Predictions of a model fitted to DFT for known or invented materials (not first-principles results).

When AlHgSbTe (#160) is calculated with ML-DFT-HSE06, the estimated band gap is 0.91 eV.
We ran ML-RPBE on a (112)-oriented surface of Sn3Ti (#139) and found that its adsorption energy of N by RPBE is -0.56 eV.
When Pd27ZnMg21La3 (#29) is calculated with ML-DFT-r2SCAN, the phonon-limited resistivity at 300 K is 17.0 μΩ cm.
When a dilute Cr solute in Pt (Fm-3m) is calculated with ML-DFT-r2SCAN, the heat of solution from its element is -1.54 eV.
When the (001) surface of LiIn2AlAs2Se2 (P-4m2) is calculated with ML-r2SCAN+rVV10, the ionization energy is 4.44 eV.
We ran ML-r2SCAN and r2SCAN+rVV10 on CaMg3Te4 (#115) and found that its static permittivity is 7.1.
We ran ML-DFT-r2SCAN on Mg5Au4Al (P4/mmm) and found that its phonon-limited resistivity at 300 K is 7.8 μΩ cm.
We ran ML-DFT-PBEsol on MoV2 (#140) and found that its shear modulus is 66 GPa.
When Cd interstitial migration in cadmium(II) selenide (CdSe) (#216) (ion charge: 2, path: the easiest) is calculated with ML-r2SCAN+rVV10 on a learned potential's paths, the migration barrier is 0.49 eV.
We ran ML-r2SCAN+rVV10 on a-Ta0.49Al0.41Ba0.1O1.94 (remark: a learned potential made the glass) and found that its formation energy is -3.14 eV/atom.
When YPbF7 (P21/c) is calculated with ML-r2SCAN+U, the mean electron mass is 1.02 m_e.
We ran ML-HSE06+SOC on Ge/SiGe (Ge fraction 0.71875) (substrate: Si(001)) (remark: this method failed a lab check) and found that its electron barrier from the first layer into the second is -0.13 eV.
When amorphous Hf38P38Ni24 oxide is calculated with ML-r2SCAN+rVV10 (remark: a learned potential made the glass), the density is 5.51 g/cm³.
When MoZrNa2O6 (#146) is calculated with ML-r2SCAN+U, the shear modulus is 45.7 GPa.
When crystalline Bi3Zn on amorphous Al2O3 is calculated with ML-DFT-r2SCAN (remark: a learned potential made the glass), the unrelaxed work of separation is 0.35 J/m².
When VP on top of BAs (110) is calculated with ML-r2SCAN with HSE06 band edges (remark: this method failed a lab check), the electron barrier is 1.41 eV.
When monolayer SnSe2 on Ca2N is calculated with ML-r2SCAN+rVV10 with HSE06 band edges (remark: this method failed a lab check), the electron barrier is 0.00 eV.
We ran ML-r2SCAN+U on a (100)-oriented surface of CrTlO3 (#62) and found that its surface energy is 1.32 J/m2.
When Tc solute in Ta at 800 K is calculated with ML-DFT-r2SCAN, the free energy of segregation to grain boundaries is -0.18 eV.
When BaLa2S4 (I-42d) is calculated with ML-r2SCAN+rVV10, the bulk modulus is 66 GPa.
We ran ML-r2SCAN+rVV10 on GeGdTlSe3 (#62) (remark: without LO-TO splitting) and found that its top optical phonon is 228 cm-1.
We ran ML-DFT-r2SCAN on La3SbO7 (Amm2) and found that its energy of formation is -3.14 eV/atom.
We ran ML-DFT-r2SCAN on Fe6Mn2H (#113) and found that its phonon-limited resistivity at 300 K is 31.6 μΩ cm.
We ran ML-r2SCAN+rVV10 on C14H8CdN8 (#9) and found that its hole mass is 10.9 m_e.